Machine-learning estimates, not calculations

ML-r2SCAN+rVV10 gives ScN(100) on LiF(100) an ideal work of separation (W_sep) of 0.46 J m⁻².
ML-r2SCAN+rVV10 predicts that Fd-3m Ca2Ta2O7(110) on I41/amd TiO2(101) has an ideal work of separation (W_sep) of 1.19 J m⁻².
ML-r2SCAN+rVV10 gives Al(111) on Co2Al9(011) an ideal work of separation (W_sep) of 2.18 J m⁻².
ML-r2SCAN+rVV10 gives YCu5(0001) on AcH2(110) an ideal work of separation (W_sep) of 1.58 J m⁻².
ML-r2SCAN+rVV10 gives body-centered cubic W(110) on YCuS2(001) (remark: this method failed a lab check: work of separation) an ideal work of separation (W_sep) of 1.73 J m⁻².
ML-r2SCAN+rVV10 gives P21/m MoTe2(001) on Fm-3m PbTe(110) (remark: this method failed a lab check: work of separation) an ideal work of separation (W_sep) of 0.38 J m⁻².
ML-r2SCAN+rVV10 predicts that P63/mmc Ti2AlC(0001) on Im-3m W(111) has an ideal work of separation (W_sep) of 4.33 J m⁻².
ML-r2SCAN+rVV10 predicts that P-3m1 Ni2In3(01-11) on F-43m SiC(100) (remark: this method failed a lab check: work of separation) has an ideal work of separation (W_sep) of 3.41 J m⁻².
ML-r2SCAN+rVV10 predicts that TaP(101) on SrZnO2(001) (remark: this method failed a lab check: work of separation) has an ideal work of separation (W_sep) of 2.6 J m⁻².
ML-r2SCAN+rVV10 predicts that LaTe(100) on LaOBr(001) (remark: this method failed a lab check: work of separation) has an ideal work of separation (W_sep) of 0.37 J m⁻².
ML-r2SCAN+rVV10 predicts that Mo2N(001) on MgPd(110) has an ideal work of separation (W_sep) of 2.7 J m⁻².
ML-r2SCAN+rVV10 predicts that C2/m Nb6C5(110) on R-3m Y2C(0001) has an ideal work of separation (W_sep) of 2.57 J m⁻².
ML-r2SCAN+rVV10 gives Fm-3m Pd(100) on Cmcm ScSi(111) an ideal work of separation (W_sep) of 4.29 J m⁻².
ML-r2SCAN+rVV10 gives TaN(10-10) (P-6m2) on hexagonal CdSe(0001)A (remark: this method failed a lab check: work of separation) an ideal work of separation (W_sep) of 0.46 J m⁻².
ML-r2SCAN+rVV10 gives Pm-3m LuPd(110) on Cmc21 MoP2(111) an ideal work of separation (W_sep) of 2.81 J m⁻².
ML-r2SCAN+rVV10 gives DyCl3(001) on MgAl2O4(100) an ideal work of separation (W_sep) of 0.9 J m⁻².
ML-r2SCAN+rVV10 predicts that ZrH2(101) on Sr3P4(100) (remark: this method failed a lab check: work of separation) has an ideal work of separation (W_sep) of 1.34 J m⁻².
ML-r2SCAN+rVV10 predicts that Pt3Si(11-1) on NbB2(11-20) has an ideal work of separation (W_sep) of 3.96 J m⁻².
ML-r2SCAN+rVV10 predicts that HgIn(10-14) on Ba3Nb2O8(01-15) (remark: this method failed a lab check: work of separation) has an ideal work of separation (W_sep) of 0.59 J m⁻².
ML-r2SCAN+rVV10 gives P42/mnm MoO2(101) on R-3m AgScO2(0001) (remark: this method failed a lab check: work of separation) an ideal work of separation (W_sep) of 1.21 J m⁻².
ML-r2SCAN+rVV10 predicts that TiSe2(0001) on PdTe(0001) has an ideal work of separation (W_sep) of 0.81 J m⁻².
ML-r2SCAN+rVV10 predicts that Pd(110) on PtSe2(0001) has an ideal work of separation (W_sep) of 1.71 J m⁻².
ML-r2SCAN+rVV10 gives Cmcm ZrSi2(001) on Pm-3m TiRu(111) an ideal work of separation (W_sep) of 4.09 J m⁻².
ML-r2SCAN+rVV10 predicts that Cmcm ScSi(010) on Fm-3m SrF2(111) (remark: this method failed a lab check: work of separation) has an ideal work of separation (W_sep) of 0.82 J m⁻².